| formula | theory | remark | Young's modulus [GPa] |
|---|---|---|---|
| amorphous germanium-arsenic-tellurium-selenium (10 at.% Ge, 16 at.% As, 54 at.% Te and 20 at.% Se) | ML-r2SCAN+rVV10 | a learned potential made the glass | 17.8 |
| a-SiCN:H (13 at.% Si, 64 at.% C, 15 at.% N and 8 at.% H, 3.193 g/cc) | ML-r2SCAN+rVV10 | a learned potential made the glass | 474 |